Surrogate-model predictions

α-quartz SiO2, nearest-neighbor pair of a Zn atom occupying a Si site and Li at a Si site by ML-predicted HSE06 (remark: shallow levels aren't counted) → transition level above valence band (-4/-5) 5.44 eV